Output of a DFT surrogate (not first-principles results)

Formula  Space group  Functional  Refractive index n
Mg16Ta8Ga7FeO48  Fm-3m  ML-HSE06  1.93
BiCsHgS3  Cmcm  ML-HSE06  2.59
Cd4Hf4O5S15Si4  P1  ML-r2SCAN, of the electrons alone, at long wavelengths  2.26
MgHg4O5  P3m1  ML-HSE06  2.34